Crystal, Symmetry, System, Method, Remark, Result
interface between Al(111) and CaWO4(001), -, -, ML-r²SCAN+rVV10 with HSE06 band edges, -, Schottky barrier height for electrons 0.79 eV
orthorhombic CoB(001)/β-CdUO4(010) contact, -, -, ML-r²SCAN+rVV10 with HSE06 band edges, this method failed a lab check, Schottky barrier height for electrons 0.79 eV
"AlAs0.625P0.375/In0.75Ga0.25As heterostructure, strained to GaAs (001)", -, -, ML-HSE06 + SOC, this method failed a lab check, conduction band lineup (second layer measured from the first layer) -0.49 eV
ordered ErTe0.5Se0.5, #160, -, ML-r²SCAN+rVV10, -, B0 81 GPa
ZnSr4S5, #160, "neutral V_S center, S-rich limit", ML-r²SCAN+rVV10, -, E_form 4.29 eV
HfTi(FeO3)2, R-3, -, ML-r²SCAN+U, -, average electron effective mass 2.36 m₀
Bi(0001) on GaPO4(01−12) (berlinite structure), -, -, ML-r²SCAN+rVV10 with HSE06 band edges, -, Schottky barrier height for electrons 2.19 eV
a-Ge12Sb33Si22Te33, -, -, ML-r²SCAN+rVV10, a learned potential made the glass, formation energy per atom 0.09 eV atom⁻¹